Rough figures, taken from calculations and perturbed at random.

Property: EF − Ev at the interface; system: cubic LaCd (110) deposited on trigonal CdAs₂O₆ (101̄1) (remark: this method failed a lab check: a barrier's change between two metals on one substrate); approximate r²SCAN+rVV10 with HSE06 band edges value: 4.01 eV.
The value we adopt for the approximate HSE06 migration barrier within the (0 0 1) plane of interstitial Ru (Ruᵢ) diffusion in hexagonal boron nitride (#194, +1 charge state, unpaired electrons: 1) (remark: If the spin changes on the way, to 3 unpaired electrons, the barrier in r2SCAN could be as low as 1.15 eV; If the spin changes on the way, to 3 unpaired electrons, the barrier in HSE06 could be as low as 1.23 eV) is about 0.78 eV.
The complex binding energy (neutral defects, positive if bound) obtained with approximate HSE06 for In on Ga's site next to O on As's site in zinc-blende GaAs (F-43m) is -0.12 eV.
The CBO (film − the substrate) that approximate r²SCAN+rVV10 with HSE06 band edges assigns to a hexagonal CdSe (101̄0)/hexagonal BeO (112̄0) stack is about -5.21 eV.
The approximate r2SCAN functional places the maximum E_saddle among steps that move the dopant for vacancy-mediated N diffusion on the C sublattice in 4H-silicon carbide (#186, -1 charge state) at about 3.73 eV.
Note that the approximate r²SCAN with HSE06 band edges Ec − EF at the interface for HfGe₂ on top of GaSb (110) (remark: this method failed a lab check: a barrier's change between two contacts on one III–V crystal; this method failed a lab check: a barrier's change between two nitrides or other such compounds on Si or Ge) is 0.5 eV.
Property: complex binding energy (neutral defects, positive if bound); system: a C-on-Si substitution next to a C-on-Si substitution in beta-silicon nitride (#176); approximate HSE06 value: about -0.2 eV.
The approximate r2SCAN prediction for the rigid work of separation of largely disordered SrTl on amorphous HfO2 with 4.5 O/nm² between them (remark: a learned potential made the glass) is about 2.74 J/m2.
For a N-on-O substitution next to an O vacancy in rock-salt magnesium oxide, the approximate HSE06 metastable E_CBM - E(+3/+4) is 6.27 eV.
The approximate r2SCAN prediction for the average segregation energy per defect of a Σ3(111) grain boundary in W with H at interstitial site 1 is about -1.11 eV.
Result for a tetragonal CdAs₂ (110)/orthorhombic InBr (010) stack, approximate r²SCAN+rVV10 with HSE06 band edges level, VBO (film − the substrate): -0.2 eV.
Question: For a Zr-on-La substitution next to a La vacancy in A-type lanthanum oxide, what is the E_CBM - E(-3/-2) in approximate HSE06? Answer: 0.23 eV.
